{"compound": "Zr5Si3", "space_group": "P63/mcm", "system": "(0001) surface plane", "method": "ML-RPBE", "DFT-RPBE CO adsorption energy [eV]": -2.89}
{"compound": "LaAgPb2Au2", "space_group": "P63/mmc", "method": "ML-DFT (r2SCAN)", "intraband plasma energy at the r2SCAN level [eV]": 3.99}
{"compound": "Fe5Si3 on ZnO(10-10)", "method": "ML-r²SCAN with HSE06 band edges", "remark": "this method failed a lab check", "n-type Schottky barrier height [eV]": -0.12}
{"compound": "Ca4Mo4O11", "space_group": "P21/c", "method": "ML-DFT (r2SCAN)", "remark": "without LO-TO splitting", "highest phonon wavenumber at q = 0 (without LO–TO splitting) [cm^-1]": 721}
{"compound": "MnCoGeTeO7", "space_group": "P-42m", "method": "ML-r²SCAN+U", "effective mass of electrons [mₑ]": 0.71}
{"compound": "Ra3Be4O7", "space_group": "Immm", "system": "(001) surface plane", "method": "ML-DFT (r2SCAN)", "surface formation energy [J m-2]": 0.52}
{"compound": "crystalline IrTc on top of Al2O3, with 2 interfacial O atoms per nm²", "method": "ML-DFT (r2SCAN)", "remark": "a learned potential made the glass; this method failed a lab check", "effective work function [eV]": 5.06}
{"compound": "Rb2NaVCl6", "space_group": "Fm-3m", "system": "(331) surface plane", "method": "ML-r²SCAN+rVV10", "surface formation energy [J m-2]": 0.35}
{"compound": "B39H32N16Ta13 glass (2.484 g/cc)", "method": "ML-r²SCAN+rVV10", "remark": "a learned potential made the glass", "tensile modulus [GPa]": 295}
{"compound": "Fe on BP(110)", "method": "ML-DFT (r2SCAN)", "interfacial energy [J m-2]": 3.85}
{"compound": "CsDyZnTe3", "space_group": "Cmcm", "method": "ML-r²SCAN+rVV10", "effective mass of a hole (m*h) [mₑ]": 0.43}
{"compound": "Cd3Te2Cl2", "space_group": "Amm2", "system": "(110) surface plane, from the bulk band edges", "method": "ML-r²SCAN+rVV10", "VBM depth below vacuum [eV]": 5.91}